These calculated values have been blurred a little, so none is exact

* monoclinic HfO2 (P21/c), first-neighbour pair formed by Sn at a site normally held by Hf and interstitial N: approximate HSE06 ε(+1/0) above the valence band maximum 2.77 eV